Estimates for ideal, clean interfaces

According to surrogate r2SCAN+rVV10, I4<sub>1</sub>/amd Sn(100) with a P6<sub>3</sub>/m Nb<sub>3</sub>S<sub>4</sub>(11-20) overlayer has a work of separation of 0.83 J/m².